# ML estimates

Q: What does ML-r²SCAN give for Hf12P3Pd2Pt16Rh6 (R3m, No. 160)?
A: The plasma frequency is 2.2 eV.

Q: What does ML-r²SCAN give for Ni3Pd3Ti2 (P3m1, No. 156)?
A: The plasma frequency is 2.5 eV.

Task: estimate the ML-r²SCAN result for Sc2Ti (Cmmm, No. 65).
Answer: plasma frequency 2.3 eV

Task: estimate the ML-r²SCAN result for Zr5SiAg2Pt5 (P4/mmm).
Answer: plasma frequency 3.6 eV

Task: estimate the ML-r²SCAN result for FPtZn16 (P21212, No. 18).
Answer: plasma frequency 5.0 eV

Q: What does ML-r²SCAN give for Ce2Cd2Pd3 (C2/m)?
A: The plasma frequency is 2.7 eV.

Q: What does ML-r2SCAN+U give for NiO6Rh2 (P-31m, No. 162)?
A: The plasma frequency is 1.5 eV.

Q: What does ML-r²SCAN give for CaMn2Mo3P6 (P63/mmc)?
A: The plasma frequency is 2.2 eV.

Q: What does ML-r²SCAN give for VZn3Zr4 (P4/mmm, No. 123)?
A: The plasma frequency is 2.0 eV.

Q: What does ML-r²SCAN give for Al2Au3Cs (Pnma, No. 62)?
A: The plasma frequency is 3.0 eV.

Task: estimate the ML-r²SCAN result for Be5Nb4Zn (P4/mmm, No. 123).
Answer: plasma frequency 5.0 eV

Task: estimate the ML-r²SCAN result for NiPt2Rh (P4/mmm, No. 123).
Answer: plasma frequency 6.9 eV